According to ML-r2SCAN+rVV10, BL NbFeTe4 (remark: this method failed a lab check) has a work of separation of 0.365 J/m^2.

According to ML-r2SCAN+rVV10, BL TaMoS4 (remark: this method failed a lab check) has a work of separation of 0.376 J/m^2.

At the ML-r2SCAN+rVV10 level, bilayer CuTeBr (remark: this method failed a lab check) shows a work of separation of 0.318 J/m^2.

At the ML-r2SCAN+rVV10 level, BL NiPS3 (remark: this method failed a lab check) shows a work of separation of 0.276 J/m^2.

At the ML-r2SCAN+rVV10 level, bilayer LaAgP2Se6 (remark: this method failed a lab check) shows a work of separation of 0.261 J/m^2.

According to ML-r2SCAN+rVV10, BL MnC2S4 (remark: this method failed a lab check) has a work of separation of 0.254 J/m^2.

According to ML-r2SCAN+rVV10, BL ZrNI (remark: this method failed a lab check) has a work of separation of 0.261 J/m^2.

According to ML-r2SCAN+rVV10, BL NaReO2F4 (remark: this method failed a lab check) has a work of separation of 0.296 J/m^2.

At the ML-r2SCAN+rVV10 level, BL TaCoSe4 (remark: this method failed a lab check) shows a work of separation of 0.345 J/m^2.

At the ML-r2SCAN+rVV10 level, BL ReTe2 (remark: this method failed a lab check) shows a work of separation of 0.338 J/m^2.

At the ML-r2SCAN+rVV10 level, BL PdO2 (remark: this method failed a lab check) shows a work of separation of 0.384 J/m^2.

According to ML-r2SCAN+rVV10, BL TiSe2 (remark: this method failed a lab check) has a work of separation of 0.329 J/m^2.

At the ML-r2SCAN+rVV10 level, BL Ca2CuO2Br2 (remark: this method failed a lab check) shows a work of separation of 0.274 J/m^2.

At the ML-r2SCAN+rVV10 level, BL Sr2CuO2Cl2 (remark: this method failed a lab check) shows a work of separation of 0.332 J/m^2.

At the ML-r2SCAN+rVV10 level, BL LaTe2S (remark: this method failed a lab check) shows a work of separation of 0.381 J/m^2.

At the ML-r2SCAN+rVV10 level, BL NbCoSe4 (remark: this method failed a lab check) shows a work of separation of 0.357 J/m^2.

At the ML-r2SCAN+rVV10 level, BL SiSe (remark: this method failed a lab check) shows a work of separation of 0.292 J/m^2.

At the ML-r2SCAN+rVV10 level, bilayer AgGeTe (remark: this method failed a lab check) shows a work of separation of 0.344 J/m^2.

At the ML-r2SCAN+rVV10 level, BL Zr2PS2 (remark: this method failed a lab check) shows a work of separation of 0.327 J/m^2.

At the ML-r2SCAN+rVV10 level, BL TaS2Cl2 (remark: this method failed a lab check) shows a work of separation of 0.228 J/m^2.

According to ML-r2SCAN+rVV10, BL AuOsSe4 (remark: this method failed a lab check) has a work of separation of 0.471 J/m^2.

According to ML-r2SCAN+rVV10, BL Zn(SH)2 (remark: this method failed a lab check) has a work of separation of 0.317 J/m^2.

According to ML-r2SCAN+rVV10, bilayer PbCl2 (remark: this method failed a lab check) has a work of separation of 0.254 J/m^2.

At the ML-r2SCAN+rVV10 level, bilayer BiS2 (remark: this method failed a lab check) shows a work of separation of 0.374 J/m^2.